Estimated by a model fitted to DFT

Task: estimate the ML-predicted HSE06 result for a complex of Cl substituting for C and a Na interstitial in diamond.
Answer: binding energy (positive if they attract) (between neutral defects) 3.64 eV

Task: estimate the ML-predicted HSE06 result for W substituting for Hf and La on the Hf sublattice side by side in HfO2 (Pca21).
Answer: fixed-charge binding energy for La_Hf(-1) + W_Hf(+1) → La_Hf–W_Hf(0) 0.4 eV

Task: estimate the ML-r2SCAN result for interstitially diffusing Zr with charge +2 in rhombohedral LiTaO3.
Answer: diffusion barrier 2.24 eV

Task: estimate the ML-HSE06 result for the first-neighbour pair formed by one S atom in place of a host O atom and C on the Ga sublattice in beta-Ga2O3 (C2/m) (remark: shallow levels aren't counted).
Answer: +3/+1 level relative to the VBM 1.48 eV

Q: What does ML-HSE06 give for S on the C site beside Be in place of one C atom in 3C-SiC (F-43m) (remark: shallow levels aren't counted)?
A: The distance of the +1/0 level below the conduction band is 1.55 eV.

Q: What does ML-predicted HSE06 give for the nearest-neighbour configuration of one Zr atom in place of a host Si atom and Ga on the Si sublattice in β-Si3N4 (remark: shallow levels aren't counted)?
A: The energy of the -1/-2 transition above the valence band top is 5.05 eV.

Q: What does ML-HSE06 give for the +2 state of Re atom at an interstitial site in rutile SnO2?
A: The migration barrier is 1.35 eV.

Q: What does surrogate HSE06 give for Ta substituting for W in the first coordination shell of Y substituting for W in 2H-WS2?
A: The energy lowering upon pairing, Ta_W(-1) + Y_W(0) + h⁺ → Ta_W–Y_W(0) is 0.34 eV.

Task: estimate the ML-estimated HSE06 result for the Co_i-Cr_i pair in hexagonal La2O3 (P-3m1) (remark: shallow levels aren't counted).
Answer: (+3/+2) level measured from the valence band maximum 2.7 eV

Q: What does ML-r2SCAN give for the interstitial P atom with charge -1 in WSe2 (P63/mmc) (bulk 2H)?
A: The hopping barrier for long-range diffusion is 1.22 eV.

Task: estimate the ML-estimated r2SCAN result for Cl(i) with charge -1 in MgO (rock-salt).
Answer: diffusion barrier 1.44 eV

Q: What does ML-estimated HSE06 give for manganese on the silicon site next to interstitial fluorine in diamond cubic Si (Fd-3m) (remark: shallow levels aren't counted)?
A: The +2/+1 level below the conduction band minimum is 1.07 eV.

Q: What does ML-HSE06 give for the Sn-on-Zn substitution in the first coordination shell of a single S atom replacing O in zincite (ZnO) (remark: shallow levels aren't counted)?
A: The CBM-referenced depth of ε(+2/+1) is 0.16 eV.

Task: estimate the ML-predicted r2SCAN result for diffusing Mo interstitials, q = +4 in GaN (P63mc) (wurtzite).
Answer: migration energy 1.66 eV

Q: What does ML-predicted HSE06 give for Ge on Al's site next to interstitial F in θ-Al2O3?
A: The binding energy (positive if they attract) (Ge_Al(+1) + F_i(0) → Ge_Al–F_i(+1)) is -0.09 eV.

Q: What does surrogate HSE06 give for a single Fe atom replacing Si and the Si vacancy on neighbouring sites in α-quartz SiO2?
A: The binding energy (positive if they attract) (between neutral defects) is 1.69 eV.

Task: estimate the ML-HSE06 result for Y on Ti's site next to interstitial F in tetragonal SrTiO3 (I4/mcm).
Answer: association energy for Y_Ti(-1) + F_i(0) → Y_Ti–F_i(-1) 0.28 eV

Q: What does ML-estimated HSE06 give for Ta at a site normally held by Ge as a nearest neighbour of an empty O lattice site in alpha-quartz GeO2 (P3121)?
A: The binding energy for Ta_Ge(+1) + v_O(0) → Ta_Ge–v_O(+1) is -0.34 eV.

Q: What does ML-HSE06 give for a complex of Cd substituting for Zr and an extra, interstitial Be atom in monoclinic ZrO2?
A: The pair binding energy at total charge -2 is 0.49 eV.

Q: What does estimated HSE06 give for a nearest-neighbor pair of an extra, interstitial carbon atom and boron at a gallium site in zinc-blende GaAs (remark: shallow levels aren't counted)?
A: The ε(0/-1) − E_V is 1.1 eV.

Task: estimate the ML-HSE06 result for the Sr_Al-Al_i pair in zinc-blende AlAs.
Answer: binding energy when E_F lies at mid-gap 1.45 eV

Task: estimate the ML-estimated HSE06 result for Fe on Al's site next to Ga on O's site in rhombohedral LaAlO3 (remark: shallow levels aren't counted).
Answer: transition level above valence band (+6/+5) 0.12 eV

Q: What does ML-estimated HSE06 give for Mg substituting for Al beside La replacing an Al atom in wurtzite AlN?
A: The binding energy (positive if they attract) (La_Al(+1) + Mg_Al(0) → La_Al–Mg_Al(+1)) is 0.52 eV.

Q: What does surrogate HSE06 give for the Na_Cd-P_Te complex in sphalerite-type CdTe?
A: The association energy for Na_Cd(-1) + P_Te(+1) → Na_Cd–P_Te(0) is 0.8 eV.

Task: estimate the ML-predicted HSE06 result for the -1 state of I atom at an interstitial site in Si2N2O (orthorhombic).
Answer: migration barrier 0.78 eV

Task: estimate the estimated HSE06 result for a N atom occupying an O site next to a Ni interstitial in C-type Y2O3.
Answer: reaction energy gain for N_O(+4) + Ni_i(+2) → N_O–Ni_i(+6) -2.11 eV

Task: estimate the ML-HSE06 result for the nearest-neighbour pair of Ge substituting for Hf and substitutional P on the Zr site in Hf0.5Zr0.5O2 in hafnia's polar orthorhombic form, with Hf and Zr in alternate (001) planes.
Answer: binding energy (positive if they attract) (Fermi level at the host's own trapped hole's level) 0.38 eV

Task: estimate the surrogate HSE06 result for the Re_Mo-Si_Mo complex in bulk 2H-MoS2 (remark: shallow levels aren't counted).
Answer: ε(0/-1) − E_V 0.34 eV

Task: estimate the ML-HSE06 result for P on the B sublattice with a single Si atom replacing B as its nearest neighbour in bulk hexagonal BN.
Answer: binding energy of the pair in charge state 0 0.68 eV

Q: What does estimated HSE06 give for the Na_In-Fe_i pair in bixbyite In2O3 (remark: shallow levels aren't counted)?
A: The thermodynamic +2/+1 level above the valence band is 0.69 eV.

Task: estimate the ML-HSE06 result for Pt on the Ge site paired with a Ni_i interstitial in zinc-blende SiGe (F-43m) (an ordered alloy).
Answer: E_B (neutral) 0.56 eV

Task: estimate the surrogate r2SCAN result for Au_int^+1 in ZnSe (F-43m) (zinc-blende).
Answer: energy barrier for diffusion (excluding formation) 0.49 eV